Output of a DFT surrogate for materials that may not exist:

ZrSe4 [P4/mcc, #124]; ML-DFT (r2SCAN); bulk resistivity at room temperature: 73 micro-ohm cm
Hf6CoAs2 [P-62m, #189]; ML-DFT (r2SCAN); bulk resistivity at room temperature: 53 micro-ohm cm
ErMgAl [P6_3mc, #186]; ML-DFT (PBEsol); bulk resistivity at room temperature: 21.1 micro-ohm cm
LaTi2Ga4 [I4/mmm, #139]; ML-DFT (r2SCAN); bulk resistivity at room temperature: 65 micro-ohm cm